Estimated by a model fitted to DFT

At the ML-predicted HSE06 level, In on the B sublattice immediately neighbouring Mo at a site normally held by B in cubic BN (remark: shallow levels aren't counted) shows a thermodynamic +2/+1 level above the valence band of 2.03 eV.